ML-r²SCAN+rVV10 with HSE06 band edges predicts that the orthorhombic bismuth trifluoride (100)/cubic indium arsenide (110) interface has a valence band offset E_v(film) − E_v(substrate) of -3.90 eV. ML-r²SCAN+rVV10 with HSE06 band edges gives the orthorhombic ruthenium diarsenide (010)/spinel cobalt(II,III) oxide (100) interface a valence band offset E_v(film) − E_v(substrate) of 0.94 eV. ML-r²SCAN+rVV10 with HSE06 band edges gives P63/mmc K3Bi(0001) on R-3m Al4C3(0001) a valence band offset E_v(film) − E_v(substrate) of 1.43 eV. ML-r²SCAN+rVV10 with HSE06 band edges gives the cubic xenon(100)/orthorhombic PtGeSe(010) interface a valence band offset E_v(film) − E_v(substrate) of -2.53 eV. ML-r²SCAN+rVV10 with HSE06 band edges gives the γ-Bi2MoO6(100)/cubic germanium(110) interface, fit 2 a valence band offset E_v(film) − E_v(substrate) of -3.10 eV. ML-r²SCAN+rVV10 with HSE06 band edges predicts that the cubic lead selenide (110)/cubic strontium titanate (110) interface has a valence band offset E_v(film) − E_v(substrate) of 2.46 eV. ML-r²SCAN+rVV10 with HSE06 band edges gives the orthorhombic GeAsSe(001)/orthorhombic Bi2GeO5(100) interface a valence band offset E_v(film) − E_v(substrate) of 1.39 eV. ML-r²SCAN+rVV10 with HSE06 band edges predicts that the trigonal magnesium chloride (0001)/tetragonal yttrium phosphate (110) interface has a valence band offset E_v(film) − E_v(substrate) of -0.08 eV.